These calculated values have been blurred a little, so none is exact

1. corundum (Al2O3), magnesium-zinc pair (MgAl–ZnAl): approximate HSE06 binding energy (positive if they attract) (Fermi level at the valence band's top) 0.06 eV
2. monoclinic HfO2, silicon-tantalum pair (SiHf–TaHf): approximate HSE06 binding energy (positive if they attract) (Fermi level at the host's own trapped hole's level) 0.36 eV